Machine-learning estimates, not calculations

Compound & Functional & Remark & Work per unit area to separate the interface into two free surfaces [J m⁻²] \\
\hline
monoclinic Nb2Se(001)/tetragonal TiAl3(101) & ML-predicted r2SCAN+rVV10 & - & 1.84 \\
I4/mcm Zr2Ni(211) on Cmce P(010) & ML-predicted r2SCAN+rVV10 & this method failed a lab check: work of separation & 3.08 \\
cubic YNiBi(100)/hexagonal BN(0001) & ML-predicted r2SCAN+rVV10 & - & 0.47 \\
orthorhombic K2S3(010)/cubic MgTe2(100) & ML-predicted r2SCAN+rVV10 & - & 0.46 \\